Estimates, from a fitted model

compound | ML-estimated ΔH_f [eV per atom]
SrPF7 [P-1] | -3.35
CaRu [Pm-3m] | 0.06
GeBi₂Se₄ | -0.34
BeRh | -0.59
Rb₂NaGdCl₆ | -2.43
Zn6SiP4O18 | -2.38
Sr₂Sb₃ | -0.88
Br₆NiRb₄ | -1.61